A fitted model's guesses for real and hypothetical materials

According to ML-DD-RSH-CAM, the H(i) defect in K4Al4Sn19 in P31m, trigonal (remark: further charges may be stable) has a (+/0) level relative to the valence band maximum of 0.50 eV. According to ML-r2SCAN with HSE06's shift, non-crystalline (Lu2O3)0.316(HfO2)0.526(ZrO2)0.158 (remark: a learned potential made the glass; this method failed a lab check) has a predicted E_g (Tauc) of 5.38 eV.